A fitted model's guesses for possibly hypothetical materials.

With ML-r²SCAN+U, we obtain for monoclinic BiAlTeO₆ (P2₁/m, no. 11) a net magnetic moment of 0.000 μB/atom.
With ML-DFT (r2SCAN), we obtain for tetragonal LaYSc₂O₆ (P4₂mc, no. 105) a net magnetic moment of 0.000 μB/atom.
With ML-DFT (r2SCAN), we obtain for orthorhombic VPo₂ (Pbcn, no. 60) a net magnetic moment of 0.001 μB/atom.
With ML-DFT (r2SCAN), we obtain for cubic Fe₆Mn₂B (Fm3̄m, no. 225) a net magnetic moment of 1.872 μB/atom.
Calculations on Al8V4CrCu2 (P21/m) with ML-DFT (r2SCAN) yield a net magnetic moment of 0.000 μB/atom.
Calculations on PrIn2SnTe4S2 (Pmmm) with ML-r²SCAN+rVV10 (remark: 4f moments left out) yield a net magnetic moment of 0.000 μB/atom.
With ML-DFT (r2SCAN), we obtain for monoclinic Na₂RuBr₂F₄ (C2/m, no. 12) a net magnetic moment of 0.000 μB/atom.
Calculations on monoclinic Mn₂NiO₂ (C2/c, no. 15) with ML-DFT (r2SCAN) yield a net magnetic moment of 0.000 μB/atom.
With ML-DFT (r2SCAN), we obtain for monoclinic Ga₂InAsSe₃ (Cm, no. 8) a net magnetic moment of 0.000 μB/atom.
With ML-DFT (r2SCAN), we obtain for Zn2Sn2As3P (C2) a net magnetic moment of 0.000 μB/atom.
Calculations on Mn8O6(OH)10Se (P-3c1) with ML-DFT (r2SCAN) yield a net magnetic moment of 0.000 μB/atom.
Calculations on monoclinic Li₄CaZr₃N₆ (Cm, no. 8) with ML-DFT (r2SCAN) yield a net magnetic moment of 0.000 μB/atom.
With ML-DFT (r2SCAN), we obtain for tetragonal Pd₄Au₃Al (I4/mmm, no. 139) a net magnetic moment of 0.000 μB/atom.
Calculations on tetragonal Ta₂Y₂Pd (I4/mmm, no. 139) with ML-r²SCAN+rVV10 yield a net magnetic moment of 0.001 μB/atom.
Calculations on orthorhombic Sr₄SeClF₄ (Pna2₁, no. 33) with ML-DFT (r2SCAN) yield a net magnetic moment of 0.000 μB/atom.
Calculations on orthorhombic Zr₈C₂O (Cmcm, no. 63) with ML-DFT (r2SCAN) yield a net magnetic moment of 0.000 μB/atom.